Surrogate-model predictions

* HfO2 [Pca21], complex of B on the Hf sublattice and Y on the Hf sublattice at nearest-neighbour separation: ML-HSE06 pair binding energy for a Fermi level at the host's own trapped hole's level 1.03 eV